Machine-learning estimates, not calculations

[ML-estimated r2SCAN+rVV10] YZn(111) with a PrH2(111) overlayer: work of separation per unit area = 1.58 J/m²
[ML-estimated r2SCAN+rVV10] Al(110) with a TaB2(0001) overlayer: work of separation per unit area = 3.89 J/m²
[ML-estimated r2SCAN+rVV10] Os(0001) coating on Al-terminated Ti2AlN(0001) (remark: this method has passed no lab check, and failed one on pairs that react): interface separation energy = 4.17 J/m²
[ML-estimated r2SCAN+rVV10] R32 Ni3Se2(10-11) on F-43m NbFeSb(100) (remark: this method failed a lab check: work of separation): work of separation per unit area = 2.14 J/m²
[ML-estimated r2SCAN+rVV10] R-3m PtCoO2(0001) on P63/mmc WS2(0001) (remark: this method failed a lab check: work of separation): work of separation per unit area = 2.18 J/m²
[ML-estimated r2SCAN+rVV10] rhombohedral Al2O3(01-12) with a PtSn2(111) overlayer (remark: this method failed a lab check: work of separation): work of separation per unit area = 0.55 J/m²
[ML-estimated r2SCAN+rVV10] AlF3(0001) with an YPt2(111) overlayer (remark: this method failed a lab check: work of separation): work of separation per unit area = 2.22 J/m²
[ML-estimated r2SCAN+rVV10] tetragonal ZrO2(001) with a BaGeF6(10-10) overlayer: work of separation per unit area = 0.43 J/m²
[ML-estimated r2SCAN+rVV10] R-3m NaLuS2(0001) on F-43m GaAs(111)A: work of separation per unit area = 0.62 J/m²
[ML-estimated r2SCAN+rVV10] CoSi2(110) with a Zr3Ge(100) overlayer: work of separation per unit area = 4.21 J/m²
[ML-estimated r2SCAN+rVV10] I41md NbAs(001) on Pnma IrGe(001): work of separation per unit area = 4.09 J/m²
[ML-estimated r2SCAN+rVV10] Nb2C(011) with a Ga(111) overlayer: work of separation per unit area = 2.82 J/m²
[ML-estimated r2SCAN+rVV10] Pd4Se(100) with a NbP(103) overlayer: work of separation per unit area = 3.31 J/m²
[ML-estimated r2SCAN+rVV10] V(110) with a ScB2(10-11) overlayer: work of separation per unit area = 4.26 J/m²
[ML-estimated r2SCAN+rVV10] P63mc ZnS(0001)B on P-3m1 MgBr2(0001): work of separation per unit area = 0.19 J/m²
[ML-estimated r2SCAN+rVV10] CuInSe2(110) with a MnBi(10-10) overlayer (remark: this method failed a lab check: work of separation): work of separation per unit area = 1.08 J/m²